A fitted model's guesses for materials that may not exist.

ML-r2SCAN meta-GGA gives Cu6Ni8Bi8ICl9O in P-62m an absorptance averaged over the solar spectrum in the opaque limit of 58.5 %.